A (001)-oriented surface of tin arsenide (SnAs) in #55 was studied in ML-r2SCAN, where its surface energy equals 0.20 J/m2.

Within ML-r²SCAN+rVV10, a (210)-oriented surface of Si₃Po in #123 is found to have a surface energy of 0.43 J/m2.

Within ML-r2SCAN, a (202̄1)-oriented surface of Ti₁₈ZnY₈N₂₇ in #156 is found to have a surface energy of 1.66 J/m2.

The (112) surface of TiMnSi2 in Immm was studied in ML-r2SCAN, where its surface energy equals 1.92 J/m2.

Within ML-r2SCAN, a (112)-oriented surface of Nb₄Zr₅ in #92 is found to have a surface energy of 1.90 J/m2.

Within ML-r²SCAN+rVV10, a (202̄1)-oriented surface of VNiTe in #187 is found to have a surface energy of 0.96 J/m2.

Within ML-r2SCAN, the (1-10) surface of Mg3In2Sn6 in P-1 is found to have a surface energy of 0.42 J/m2.

Within ML-r²SCAN+rVV10, the (0001) surface of Rb3TlI4 in R-3m is found to have a surface energy of 0.18 J/m2.

Within ML-r²SCAN+rVV10, a (001)-oriented surface of TaLuSrBaO₆ in #7 is found to have a surface energy of 1.37 J/m2.

The (10-13) surface of Cs3Be2PaO6 in P-3m1 was studied in ML-r2SCAN, where its surface energy equals 0.46 J/m2.

A (114)-oriented surface of Zn₇AuLa₂ in #115 was studied in ML-r2SCAN, where its surface energy equals 1.07 J/m2.

Within ML-r2SCAN, a (0001)-oriented surface of GaRh₂KO₂ in #164 is found to have a surface energy of 0.58 J/m2.